Within ML-HSE06, C16H12ClN3S (P-1) is found to have an estimated band gap of 3.37 eV.
Within ML-HSE06, C15H12ClN3O5 (P2_1) is found to have an estimated band gap of 3.00 eV.
Within ML-HSE06, NaMg(SO4)F (C2/c) is found to have an estimated band gap of 7.99 eV.
C12K18ClIrO (P-1) was studied in ML-HSE06, where its estimated band gap equals 0.99 eV.
ZnF3 (P4_2/mcm) was studied in ML-HSE06+D3, where its estimated band gap equals 1.41 eV.
Within ML-HSE06, Sr4GdTi3O12 (Im-3m) is found to have an estimated band gap of 0.00 eV.
Within ML-HSE06, LiGa(OH)4 (P2_1/c) is found to have an estimated band gap of 6.15 eV.
Within ML-HSE06, Y2Sc4Si6O21 (P21/c) is found to have an estimated band gap of 6.71 eV.
Within ML-PBE0, Zr15O29(TeO3) (P1) is found to have an estimated band gap of 5.09 eV.
Within ML-HSE06, VRuBZn (I-42m) is found to have an estimated band gap of 0.00 eV.
Ca2YAgTe4 (P2_1) was studied in ML-G0W0 with spin-orbit coupling, where its estimated band gap equals 1.79 eV.
CaAgCdO3 (P-1) was studied in ML-GW (G0W0@r²SCAN), where its estimated band gap equals 1.08 eV.
BaRhTaO6 (P312) was studied in ML-HSE06, where its estimated band gap equals 1.49 eV.
Within ML-HSE06, Li3MnAsO6 (C2) is found to have an estimated band gap of 4.24 eV.
Within ML-HSE06, CaPr2Te4 (I-42d) (remark: 4f levels left out) is found to have an estimated band gap of 1.68 eV.
Ti2CrS3 (C2/m) was studied in ML-HSE06, where its estimated band gap equals 0.00 eV.
SrMnP2S8 (P-3) was studied in ML-HSE06, where its estimated band gap equals 0.80 eV.
Zn2RhIr3Se8 (P-43m) was studied in ML-HSE06, where its estimated band gap equals 1.39 eV.
Ag2Te5Se2 (C2/m) was studied in ML-HSE06, where its estimated band gap equals 0.00 eV.
Cs2OTe2 (Cc) was studied in ML-HSE06, where its estimated band gap equals 1.81 eV.
KRbSbTe2MoAu (P21) was studied in ML-HSE06, where its estimated band gap equals 0.91 eV.
Ba2BiGaO5 (Imma) was studied in ML-GW (G0W0@r²SCAN), where its estimated band gap equals 3.20 eV.
Cs2HgGeTe4 (C2) was studied in an ML model of an optimally tuned hybrid with spin-orbit coupling, where its estimated band gap equals 1.90 eV.
Within ML-HSE06, C2H13FO12Se2U (P-1) is found to have an estimated band gap of 4.71 eV.